- AuPO₄ in Cc, #9: ML-r2SCAN+rVV10 elastic constant (C13) 33 GPa
- Hf₄Zn₆Co₃Ag₆Mo in R3̄m, #166: ML-r2SCAN meta-GGA elastic constant (C13) 85 GPa
- Ba₁₈Ir₂Pt₃RhAu₆ in P4̄m2, #115: ML-r2SCAN meta-GGA elastic constant (C13) 20 GPa
- SrTi4Cu2Si4Au5 in P-6m2: ML-r2SCAN meta-GGA elastic constant (C13) 82 GPa
- Ba₂CaLaMg₄In₄Pd₄ in C2/c, #15: ML-r2SCAN meta-GGA elastic constant (C13) 31 GPa
- K4Sr2SnP4 in P63/mmc: ML-r2SCAN+rVV10 elastic constant (C13) 16 GPa
- Na₄TeF₁₀ in I4/m, #87: ML-r2SCAN meta-GGA elastic constant (C13) 26 GPa
- GeV₆Sn₂ in C2/m, #12: ML-r2SCAN meta-GGA elastic constant (C13) 62 GPa